Estimates for ideal, clean interfaces

[ML-estimated r2SCAN+rVV10] film of RbH(110) on Ag₂GeO₃(001): work of separation = 1.33 J/m²
[ML-estimated r2SCAN+rVV10] film of hexagonal NbN(101̄2) on MgGeO₃(110) (remark: this method failed a lab check: work of separation): work of separation = 2.1 J/m²